None of the values below was calculated or measured; each is a machine-learned estimate of what the named method would yield. Some random noise has been added.

The estimated r²SCAN+rVV10 result for the work of separation (relaxed, with the impurity staying on whichever surface gives the lower energy) of IrO2(100) coated with Au(001), with a sheet density of 4.7e14 S atoms per cm² at the boundary (remark: this method has passed no lab check, and failed one on pairs that react) is about 1.3 J/m^2.
According to estimated r²SCAN+rVV10, the relaxed work of adhesion for the interface between Ag(111) and Ta-ended tungsten carbide-structured TaN(0001) containing N at 0.86 monolayer coverage (remark: this method has passed no lab check, and failed one on pairs that react) equals about 0.84 J/m^2.
What does estimated r²SCAN+rVV10 give for the relaxed interfacial work of separation of O-ended PdCoO2(0001) covered first with 7.3 O atoms per square nanometre and then with Fe(110) (remark: this method has passed no lab check, and failed one on pairs that react)? about 1.4 J/m^2.
When the Mo(110)/La2O3(0001) stack with O at 6.5 atoms per nm² between the layers (remark: not checked against measurements) is treated with estimated r2SCAN, the relaxed interfacial work of separation is 1.56 J/m^2.
Estimated r²SCAN+rVV10 relaxed separation work for Co(0001) on baddeleyite-structured HfO2(111) with O impurities at 4.1e14 cm⁻² between them (remark: this method failed a lab check: a work of adhesion's change between two substrates): about 1.0 J/m^2.
For Cu(001) in contact with TiSi-ended Ti5Si3(0001) across an interface containing 8.4e14 N atoms per square centimetre (remark: not checked against measurements), we find the estimated r2SCAN separation energy per unit area (after relaxation, impurity kept on the side that minimizes the energy) to be 0.89 J/m^2.
Based on estimated r2SCAN, the relaxed work of separation for the interface between Re(0001) and tetragonal zirconia-structured HfO2(101) containing an amount of Cl equivalent to 3/4 ML (remark: not checked against measurements) is estimated at about 0.6 J/m^2.
Estimated r²SCAN+rVV10 | Ag(111) in contact with Ta3N5(011) across an interface containing B at an areal density of 11.6 nm^-2 (remark: this method failed its lab check) | relaxed separation work | about 1.4 J/m^2
Q: What is the estimated r²SCAN+rVV10 relaxed film-substrate work of separation for Cu(111) on MoB2(10-14) with a sheet density of 1.0e15 N atoms per cm² between them (remark: this method has passed no lab check, and failed one on pairs that react)? A: 2.7 J/m^2.
If estimated r2SCAN is used for the Pb(001)/TaN-ended ε-TaN-structured TaN(11-21) interface with 1.3e15 atoms/cm² of Cl (remark: not checked against measurements), the resulting relaxed separation energy per unit area is 1.5 J/m^2.
Result for Sr-ended SrHfO3(101) covered first with an amount of S equivalent to 0.50 ML and then with RuAl(110) (remark: this method failed a lab check: a work of adhesion's change between two substrates), estimated r²SCAN+rVV10 level, work of separation (relaxed separated slabs minus the joined interface, per unit area, with the impurity on its preferred side): 0.6 J/m^2.
This section concerns an overlayer of Cr(110) on N-ended ε-TaN-structured TaN(11-21) with P at a coverage of 3/4 ML at the buried interface (remark: this method has passed no lab check, and failed one on pairs that react), whose work of separation after relaxation in estimated r²SCAN+rVV10 is 1.23 J/m^2.
Modelling TaB(111) covered first with H at a coverage of 0.20 ML and then with Ru(0001) (remark: not checked against measurements) with estimated r2SCAN, one finds that the impurity-modified work of separation is 3.93 J/m^2.
